- Cs3Cd2VSe6 (space group C2/c, monoclinic): ML-hybrid DFT (HSE06) predicted bandgap 1.61 eV